A fitted model's guesses for possibly hypothetical materials

Calculations on MgGa2S4 in I-4 with ML-r²SCAN+rVV10 and r²SCAN yield a size of hydrostatic d of 0.00 pC/N.